These calculated values have been blurred a little, so none is exact.

Going by approximate r²SCAN (VASP, relaxed), the shift of the electron barrier for a-Ti0.33Si0.67/Si (contact sample 1, dopant: B_Si, plane 3, site 1, NN: 4 Si) should be 0.5 eV.
In the case of 1L-HfS2 on a Ca2N electrode, the unrelaxed work of separation from approximate r²SCAN+rVV10 is 1.94 J/m².
The metastable transition level above valence band (0/-1) that approximate HSE06 assigns to S on O's site next to a vacancy of Zn in wurtzite ZnO (P63mc) (remark: S_O–v_Zn can rearrange into a lower defect) is 1.77 eV.
The predicted hole barrier from the first layer into the second for the AlAs/In0.5625Al0.4375As0.75P0.25 interface on a (001) In0.1875Ga0.8125As substrate, using approximate HSE06+SOC, is about -0.2 eV.
Using approximate r²SCAN+rVV10 with HSE06 band edges, we find that the electron barrier from the lower sheet into the upper for a TiNBr/SnS van der Waals heterostructure (remark: unreliable, as it has next to no gap) is -1.5 eV.
